# Learned estimates of DFT results for possibly hypothetical materials (not calculations)

We ran ML-r²SCAN on the (10-11) surface of PdS (palladium(II) sulfide) (P6_3/mmc, No. 194) and found that its work function is 5.37 eV.

When CsUO3I (P21/m) is calculated with ML-HSE, the estimated band gap is 2.61 eV.

We ran ML-r²SCAN on Sc6PdGa (R-3c, No. 167) and found that its formation energy is -0.37 eV/atom.

We ran ML-r2SCAN+rVV10 on glassy Si0.52Ta0.48O2.24 (remark: a learned potential made the glass) and found that its density is 4.81 g/cm³.

We ran ML-HSE on ordered Mg0.2Zn0.8Se (I-4, No. 82) and found that its estimated band gap is 2.64 eV.

We ran ML-r2SCAN+rVV10 on Ni5InAs (F222) and found that its formation energy is -0.15 eV/atom.

We ran ML-r²SCAN on Ir dissolved in Pd at 450 K and found that its free energy of segregation to grain boundaries is -0.15 eV.

When the (110) surface of Na2S (sodium sulphide) (Fm-3m, No. 225) is calculated with ML-r2SCAN+rVV10, the ionization energy is 4.65 eV.

We ran ML-r2SCAN+rVV10 with HSE06 band edges on P213 ZrOS(100) on Fm-3m ZrO2(111) and found that its valence offset (film less substrate) is 1.54 eV.

When a film of LiF(100) on AlInAs2(112) [zincblende (110)] is calculated with ML-r2SCAN+rVV10 with HSE06 band edges, the valence offset (film less substrate) is -5.75 eV.

When TbTe(100) on CsAu(100), coincidence cell 2 is calculated with ML-r2SCAN+rVV10 (remark: this method failed a lab check), the work of separation is 0.97 J/m².

When glassy Al0.33Si0.3Zr0.29B0.08O1.795 is calculated with ML-r2SCAN+rVV10 (remark: a learned potential made the glass), the Young's modulus is 100 GPa.

When TaNaS3 (P-3) is calculated with ML-r2SCAN+rVV10, the formation energy is -1.22 eV/atom.

When Cu on Cd's site in CdZnSi2P4 (I-4) is calculated with ML-HSE (remark: further charges may be stable), the transition level above valence band (0/-1) is 0.41 eV.

We ran ML-r²SCAN on a-SiO2/(Ac,Ge)O_x/a-HfO2 (Ac:Ge = 75:25 in the interlayer) (remark: a learned potential made the glass; this method failed a lab check; the HfO2 is largely crystalline) and found that its threshold shift is -0.531 V.

We ran ML-r2SCAN+rVV10 on TeO2(101) covered by Be(0001) (remark: this method failed a lab check) and found that its work of separation is 1.80 J/m².

We ran ML-r2SCAN with HSE06 band edges on Vac_{V} in Cs3GdV2O8 (P-3m1, No. 164) (at the chemical potential limit most favorable to the defect) (remark: further charges may be stable) and found that its formation energy with Fermi level in mid gap is 4.44 eV.

We ran ML-r²SCAN on the YAu/CdS(000-1) metal-semiconductor junction and found that its interface energy is -1.70 J/m².

We ran ML-r2SCAN+U on CeH2CV2O6 (C2/m) and found that its hole mass is 6.2 m_e.

We ran ML-HSE06 with spin–orbit coupling on InAs1−xPx (x = 0.4375)/Zn0.125Mg0.875S0.375Se0.625 grown on GaSb(110) (remark: this method failed a lab check) and found that its electron barrier from the first layer into the second is 0.92 eV.

When vacancy-mediated O self-diffusion in Ce3NpO8 (R-3m, No. 166) (ion charge: -2, path: the easiest) is calculated with ML-r2SCAN on a learned potential's paths, the migration barrier is 0.67 eV.

When a film of Ge(100) on InGaSb2(001) [zincblende (100)] is calculated with ML-r2SCAN+rVV10 with HSE06 band edges, the valence offset (film less substrate) is 0.14 eV.

When the (10-10) C6O3N6 surface (P6_3/m, No. 176) (from the bulk band edges) is calculated with ML-r²SCAN, the ionization energy is 7.73 eV.

When N/Li site exchange in cubic lithium nitride (charge: 0) is calculated with ML-r²SCAN, the energy to exchange two nearby atoms is 4.76 eV.